Estimates for ideal, clean interfaces

formula  functional  remark  work of separation [J/m2]
SrBi2O4 (100) on Mg2NF (001)  ML-estimated r2SCAN+rVV10  -  0.5
Na (111) on BaF2 (111)  ML-estimated r2SCAN+rVV10  this method failed a lab check: work of separation  0.4
YSF (0001) on Ag2BaGeS4 (001)  ML-estimated r2SCAN+rVV10  -  0.7
Sn (100) on top of Ta3N5 (110)  ML-estimated r2SCAN+rVV10  this method failed its lab check  0.9
TmTl (100) on MoC (11-20)  ML-estimated r2SCAN+rVV10  -  3.5
MoGe2 (001) on CdP2 (100)  ML-estimated r2SCAN+rVV10  this method failed a lab check: work of separation  1.5
I4/mcm Ni2B(110) on I-42m Cu2CdSiTe4(110)  ML-estimated r2SCAN+rVV10  this method failed a lab check: work of separation  2.2
Ba(110) on CaO(001) (rock salt structure)  ML-estimated r2SCAN+rVV10  this method failed a lab check: a work of adhesion's change between two substrates  0.4
hexagonal YSi2 (11-20) on rhombohedral Al2O3 (0001)  ML-estimated r2SCAN+rVV10  this method failed a lab check: work of separation  1.3
ZrN (100) on KCl (110)  ML-estimated r2SCAN+rVV10  this method failed a lab check: work of separation  0.5
Nb (100) on Ga3PO7 (11-20)  ML-estimated r2SCAN+rVV10  this method failed a lab check: work of separation  3.5
RuAl (110) on ScTaO4 (110)  ML-estimated r2SCAN+rVV10  this method failed a lab check: work of separation  1.3